{"formula": "Gd4Ga3SiSn4", "sg": "#194", "xc": "ML-r2SCAN meta-GGA", "predicted bandgap energy [eV]": 0.00}
{"formula": "amorphous Ge31Ga7As10S24Te28", "xc": "ML-r²SCAN+D3", "remark": "a learned potential made the glass", "predicted band gap excluding tail states [eV]": 1.25}
{"formula": "amorphous 80.2SiO2–15Al2O3–4.8P2O5 (mol%)", "xc": "ML-r²SCAN+rVV10", "remark": "a learned potential made the glass", "Young's modulus [GPa]": 72}
{"formula": "Na2Sr2Nb4ReO12F6", "sg": "#11", "xc": "ML-HSE06 hybrid DFT", "predicted bandgap energy [eV]": 1.84}
{"formula": "P6/mmm LaZn5 (10-10)/P-3m1 SiTe2 (0001) interface", "xc": "ML-r²SCAN+rVV10", "remark": "this method failed a lab check", "W_sep [J/m^2]": 1.82}
{"formula": "tantalum dioxide fluoride", "sg": "#63", "xc": "ML-r2SCAN meta-GGA", "formation energy per atom [eV atom⁻¹]": -3.22}
{"formula": "In0.3125Ga0.6875As0.75Sb0.25/In0.625Ga0.375As0.375P0.625 on InP(001)", "xc": "ML-HSE06+SOC", "remark": "this method failed a lab check", "barrier height for electrons going from the first layer to the second layer [eV]": 0.10}
{"formula": "Sr (111)/SrMoO4 (001) interface", "xc": "ML-r²SCAN+rVV10", "remark": "this method failed a lab check", "W_sep [J/m^2]": 1.08}
{"formula": "amorphous 71.8TiO2–14.1Bi2O3–14.1Al2O3 (mol%)", "xc": "ML-r2SCAN meta-GGA", "remark": "a learned potential made the glass", "ε_s": 24.7}
{"formula": "InSnO2F", "sg": "#99", "xc": "ML-r2SCAN meta-GGA", "formation energy per atom [eV atom⁻¹]": -1.87}
{"formula": "amorphous Zn44Sb21Al21Ga14 oxide", "xc": "ML-r²SCAN+rVV10", "remark": "a learned potential made the glass", "Young's modulus [GPa]": 107}
{"formula": "Te2AlReS6", "sg": "#14", "case": "(10-1) facet, from the bulk band edges", "xc": "ML-r²SCAN+U", "VBM depth below vacuum [eV]": 5.42}
{"formula": "Ga16H12ClN3S", "sg": "#2", "xc": "ML-r²SCAN+rVV10", "valence-band hole effective mass [m_0]": 1.88}
{"formula": "Fm-3m Ir (100) on R-3m LaCuO2 (01-12)", "xc": "ML-r²SCAN+rVV10 with HSE06 band edges", "remark": "this method failed a lab check", "Schottky barrier to the conduction band [eV]": 2.07}
{"formula": "P63/mmc AuSn(10-11) on Cmc21 Gd3GaO6(110)", "xc": "ML-r²SCAN+rVV10", "remark": "this method failed a lab check", "W_sep [J/m^2]": 0.93}
{"formula": "CaAl2HfO6", "sg": "#26", "case": "at 300 K", "xc": "ML-r2SCAN meta-GGA", "lattice thermal conductivity without isotope scattering [W/(m·K)]": 8.0}
{"formula": "barium digermanide", "sg": "#11", "xc": "ML-r2SCAN meta-GGA", "room-temperature resistivity [μΩ·cm]": 104}
{"formula": "FePtGa", "sg": "#63", "case": "(110) facet", "xc": "ML-r2SCAN meta-GGA", "workfunction [eV]": 4.58}
{"formula": "RbRe3O6F10", "sg": "#2", "xc": "ML-r2SCAN meta-GGA", "B_0 [GPa]": 13.3}
{"formula": "Pr2Sc4Si6O21", "sg": "C2/m", "xc": "ML-r²SCAN, quasi-harmonic to first order", "r²SCAN orientation-averaged coefficient of linear thermal expansion at 300 K [ppm/°C]": 3.4}
{"formula": "BaLa2PtO5", "sg": "#127", "case": "Pd_i, in the growth that favours it most", "xc": "ML-r²SCAN with HSE06 band edges", "remark": "further charges may be stable", "formation energy for E_F in the middle of the band gap [eV]": 3.62}
{"formula": "Im-3m Ta (110) on I-42d MgSiAs2 (001)", "xc": "ML-r²SCAN+rVV10 with HSE06 band edges", "remark": "this method failed a lab check", "Schottky barrier to the conduction band [eV]": 0.86}
{"formula": "amorphous Sb65Ta35 oxide", "xc": "an ML model of a learned potential", "mass density [g/cm3]": 5.25}
{"formula": "ScZr2O4N", "sg": "Cmcm", "xc": "ML-r2SCAN meta-GGA", "ε_∞": 4.70}